Estimates from a network trained on simulations for possibly hypothetical materials (not calculations):

Cr2PbF10 (P-1), (001) surface, from the bulk band edges | ML-r2SCAN+U+rVV10 | ionization potential (IP) 8.52 eV
BiMgGaS$_{4}$ (bismuth magnesium gallium sulfide) (P4/nnc) | ML-r2SCAN+rVV10 | conduction-band effective mass 0.40 m0
AlP0.6875Sb0.3125/In0.25Al0.6875Ga0.0625P on In0.0625Al0.9375As(110) | ML-HSE06 with spin–orbit coupling (remark: this method failed a lab check) | valence band discontinuity ΔE$_{v}$ (positive if higher in AlP$_{0.6875}$Sb$_{0.3125}$) 0.54 eV
Hf$_{3}$Zr$_{3}$Zn$_{2}$Re$_{4}$Tc$_{4}$ (R$\bar{3}$m), (0001)-oriented surface | ML-r²SCAN | electron work function 3.84 eV
SrLa$_{2}$In$_{2}$O$_{7}$ (strontium lanthanum indium oxide) (P4$_{2}$/mnm), (101)-oriented surface, from the bulk band edges | ML-HSE06 | ionization potential (IP) 5.26 eV
Cs$_{3}$MnBr$_{5}$ (cesium manganese bromide) (I4/mcm) | ML-r2SCAN+U | conduction-band effective mass 7.4 m0
Ag$_{3}$PS$_{3}$ (C2/c) | ML-r²SCAN | conduction-band effective mass 0.70 m0
amorphous In63Ga25Ag12 oxide | ML-r2SCAN+rVV10 (remark: a learned potential made the glass) | per-atom formation energy -1.75 eV/atom
SrZnGe (strontium zinc germanide) (P$\bar{6}$m2) | ML-r²SCAN | predicted E$_{gap}$ 0.00 eV
K$_{2}$MnFe$_{2}$Cl$_{2}$F$_{10}$ (Amm2) | ML-HSE06 | electronic dielectric constant 2.53
Ag$_{3}$VOS$_{3}$ (Cmc2$_{1}$) | ML-r²SCAN (remark: without LO-TO splitting) | highest phonon wavenumber at q = 0 (without LO–TO splitting) 734 cm⁻¹
Be2Ge5B3N11 (P3m1), (0001) surface | ML-r²SCAN | surface energy σ 1.16 J/m^2
RbCrUO$_{6}$ (rubidium chromium uranium oxide) (P2$_{1}$/c), neutral vacancy on the chromium sublattice, Cr-rich regime | ML-r2SCAN+U | ΔE$_{f}$ 9.49 eV
CsSbSe2 (C2/c) | ML-HSE06 | predicted E$_{gap}$ 2.13 eV
Li$_{2}$In$_{2}$Se$_{3}$S (C2), (12$\bar{1}$)-oriented surface | an ML model of the study of adsorption in HSE06+D4 (starting from r2SCAN's structures) | ΔE$_{ads}$(HCOO) at the HSE06-D4 level -0.86 eV
Al$_{3}$TiC$_{4}$ (aluminum titanium carbide) (Pm$\bar{3}$m) | ML-r²SCAN | direction-averaged coefficient of linear thermal expansion (CLTE) at 300 K 8.3 ppm/°C
La$_{3}$Ce$_{3}$Ga$_{3}$Si$_{9}$Ag$_{3}$Rh$_{2}$ (Fmmm) | ML-r²SCAN | bulk modulus 95 GPa
a-SiMgO$_{x}$N$_{y}$ (Si:Mg = 95:5, O:N = 50:50) | ML-r2SCAN+rVV10 (remark: a learned potential made the glass) | per-atom formation energy -1.91 eV/atom
Li-Al-Fe-Ru compound Li$_{2}$AlFeRu$_{4}$ (Fm$\bar{3}$m), (331)-oriented surface | ML-r²SCAN | electron work function 3.91 eV
fcc Au, dilute Zr solute | ML-r²SCAN | enthalpy of dissolution of the solute from its elemental form -1.84 eV
ZnSiF$_{6}$ (R$\bar{3}$) | ML-r²SCAN | high-frequency dielectric constant ε$_{∞}$ (r2SCAN) 2.08
amorphous Ge37As7Te56 | ML-r2SCAN+D3 (remark: a learned potential made the glass) | predicted electronic band gap ignoring tail states 0.93 eV
Ba2Sr5Mg3Zr2S14 (P-1) | ML-r2SCAN+rVV10 | conduction-band effective mass 0.84 m0
Sr-Cu-In compound SrCuIn (P$\bar{6}$2m), Cu and In on each other's sites, charge: 0 | ML-r²SCAN | formation energy of a close antisite pair 0.56 eV